| Crystal | Symmetry | Case | Functional | Remark | Result |
|---|---|---|---|---|---|
| Co4Eu3BaSb4H8 | P63/mmc | - | ML-r2SCAN meta-GGA | - | bulk modulus 60 GPa |
| Si3Sb4 | P-43m | antimony vacancy | ML-r2SCAN with HSE06 band edges | further charges may be stable | transition level above valence band (0/-1) 0.2 eV |
| InAuZr(20-21) surface | P-62m | - | ML-r2SCAN meta-GGA | - | surface energy 1.3 J/m2 |
| Nb3TcO8(001) surface | P4/n | from the bulk band edges | ML-r2SCAN meta-GGA | - | ionization energy 5.1 eV |